Estimated by a model fitted to DFT

ML-r2SCAN+rVV10 run on cubic La(100) on tetragonal Y2BiO2(103) finished: work of separation = 1.66 J/m²
ML-r2SCAN+rVV10 run on trigonal CaCd2Sb2(0001) on tetragonal LaOF(100) finished: work of separation = 0.83 J/m²
ML-r2SCAN+rVV10 run on P63/mmc Pt2B(10-10) on P63/mmc Ti2AlC(0001) finished: work of separation = 5.43 J/m²
ML-r2SCAN+rVV10 run on bcc Cr(111) on cubic YH2(111) finished: work of separation = 1.88 J/m²
ML-r2SCAN+rVV10 run on film of In(101) on corundum-structured In2O3(11−20) (remark: this method failed a lab check: a work of adhesion's change between two substrates) finished: work of separation = 1.04 J/m²
ML-r2SCAN+rVV10 run on M'-GdTaO4(001) on orthorhombic PdSe2(001) finished: work of separation = 0.32 J/m²
ML-r2SCAN+rVV10 run on I-4 ZnAl2Te4(100) on P4/nmm AgLaOS(102) finished: work of separation = 0.35 J/m²
ML-r2SCAN+rVV10 run on R3m NiS(11-20) on Fm-3m AgBr(100) (remark: this method failed a lab check: work of separation) finished: work of separation = 0.58 J/m²
ML-r2SCAN+rVV10 run on Pm-3m SmRh(110) on P-3m1 La2O3(01-11) (remark: this method failed a lab check: work of separation) finished: work of separation = 1.43 J/m²
ML-r2SCAN+rVV10 run on tetragonal Hf3Si2(110) on cubic Fe(110) finished: work of separation = 4.26 J/m²
ML-r2SCAN+rVV10 run on fcc Cu(110) on orthorhombic Rb2PtS2(001) (remark: this method failed a lab check: work of separation) finished: work of separation = 0.53 J/m²
ML-r2SCAN+rVV10 run on L12 Ni3Si(110) on delafossite PtCoO2(11-20) finished: work of separation = 3.1 J/m²
ML-r2SCAN+rVV10 run on Fd-3m Si(111) on Cmcm La3TaO7(110) finished: work of separation = 1.77 J/m²
ML-r2SCAN+rVV10 run on rhombohedral PdCoO2(01-12) on bcc Mo(110) finished: work of separation = 3.81 J/m²
ML-r2SCAN+rVV10 run on cubic TmMg(100) on tetragonal BaO2(110) (remark: this method failed a lab check: work of separation) finished: work of separation = 4.39 J/m²
ML-r2SCAN+rVV10 run on film of Be(0001) on Li3PO4(110) (remark: this method failed a lab check: a work of adhesion's change between two substrates) finished: work of separation = 0.54 J/m²